Surrogate-model predictions

Task: estimate the estimated DFT-HSE06 result for the complex formed by an interstitial nitrogen atom and platinum at a substitutional site in Si-I.
Answer: binding energy for Fermi level at the conduction band minimum (positive if bound) 1.34 eV